Machine-learning estimates, not calculations

{"compound": "4H-SiC", "system": "C-site Li complexed with an interstitial Cu atom", "method": "ML-DFT-HSE06", "remark": "shallow levels aren't counted", "(+1/0) thermodynamic transition level above the valence band edge [eV]": 0.98}